According to ML-r2SCAN shifted to the HSE06 gap, Rb2PaF7 [C2/c, No. 15] has a reciprocal dispersive power of 55.5.
According to ML-r2SCAN, La2Ag2Sn3 [Cmcm, No. 63] has a resistivity × MFP, worst axis of 85 ×10⁻¹⁶ Ω m².